These calculated values have been blurred a little, so none is exact.

The approximate r2SCAN+rVV10 with HSE06 band edges functional places the conduction-band offset (MoS₂ minus BiI₃) for the 2D heterostructure MoS₂/BiI₃ at 0.03 eV.
With exchange and correlation described by approximate r2SCAN, the ε(7+/5+) − E_v for the complex formed by Al substituting for Hf and S substituting for O in baddeleyite-type HfO₂ (remark: Al_Hf–S_O(+7) has rearranged away from the named sites; the host may rearrange around Al_Hf–S_O(+7); Al_Hf–S_O(+7) may not be converged; the host may rearrange around Al_Hf–S_O(+5); Al_Hf–S_O(+5) may not be converged; a level of Al_Hf–S_O may be missing) is about -0.69 eV.
Modelling the Sb-on-Si defect in atomic layer 4 (site 3, next to 4 Si atoms) of the Si/amorphous Ni₀.₅₀Si₀.₅₀ junction, sample 4 with approximate HSE06 (VASP, unrelaxed), one finds that the energy change on segregation from the bulk is -0.7 eV.
We consider the Zn-for-Ga or Zn-for-In substitution at the heterointerface of In₀.₅Ga₀.₅As on (001)-oriented InP (sheet concentration of 0.72×10¹⁴ atoms/cm²), for which the approximate r2SCAN energy of segregation to the interface from within InP is about -0.1 eV.
The entry for the complex formed by F substituting for O and Sn substituting for Hf in monoclinic HfO₂ (P2₁/c, monoclinic) records the approximate HSE06 metastable E_c − ε(+/0) as 0.66 eV.
We consider Cu on Zn's site next to S on O's site in wurtzite ZnO (P63mc) (remark: Cu_Zn–S_O can rearrange into a lower defect), for which the approximate HSE06 binding energy E_b (neutral defects, > 0 is attractive) is -0.4 eV.
The approximate r2SCAN+rVV10 with HSE06 band edges result for the Schottky barrier height for electrons of Fd3̄m ZrW₂ (111)/P6̄m2 InSe (0001) (remark: this method failed a lab check: a barrier's change between two metals on one substrate) is 0.91 eV.
As for the As impurity occupying Si site 1 in the amorphous Ti₀.₅₀Si₀.₅₀ contact film on Si (sample 10, neighbouring atoms: 1 Ti and 3 Si), the electron Schottky barrier shift Δφ_Bn with approximate HSE06 with spin–orbit coupling comes out at 0.0 eV.
Evaluating the energy of segregation to the interface from within InP for the C-for-As or C-for-P substitution at the heterointerface of In₀.₅Ga₀.₅As on (001)-oriented InP (sheet concentration of 1.43×10¹⁴ atoms/cm²) with approximate r2SCAN gives about -0.2 eV.
In the case of the Sn-for-Al or Sn-for-Ga substitution at the heterointerface of AlAs on (001)-oriented GaAs (sheet concentration of 1.56×10¹⁴ atoms/cm²), the energy of segregation to the interface from within AlAs from approximate HSE06 is -0.03 eV.
The approximate HSE06 number for the binding energy E_b (neutral defects, > 0 is attractive) of the complex formed by a substitutional Sn impurity and a substitutional Sn impurity in cubic diamond (C) (remark: Sn_C–Sn_C(0) may not be converged) is -4.66 eV.
At the approximate r2SCAN level, the migration energy along [0 0 1] for Wᵢ migration in zircon-type HfSiO₄ (charge state +6) is 1.5 eV.
The approximate r2SCAN value of the formation energy of a vacancy for Ta-vacancy-assisted migration of Ta-site Co in bcc Ta is 3.41 eV.
With approximate HSE06, the interfacial segregation energy (Si bulk reference) for H_i at the Si₀.₅Ge₀.₅/Si(001) heterointerface (sheet concentration of 1.69×10¹⁴ atoms/cm²) (remark: the alloy is an ordered stand-in) is 0.02 eV.
Note on the complex formed by Al substituting for Zn and a Zn vacancy in zinc blende ZnS (remark: the host may rearrange around Al_Zn–v_Zn(+1)): metastable E_c − ε(+/0) with approximate HSE06 is about 2.36 eV.
We report the approximate r2SCAN three-dimensional migration energy for Siᵢ migration in zinc blende GaP (charge state 0) as about 0.38 eV.
According to approximate r2SCAN+rVV10, the ideal work of separation (W_sep) for P6₃22 Ni₃N (101̄1)/Pm3̄m RuAl (110) equals about 4.47 J/m^2.
[approximate r2SCAN with HSE06 band edges] The Schottky barrier height for electrons for Pd₂Si on InAlAs₂ (001) (remark: this method failed a lab check: a barrier's change between two contacts on one III–V crystal; this method failed a lab check: a barrier's change between two nitrides or other such compounds on Si or Ge) is about 0.90 eV.
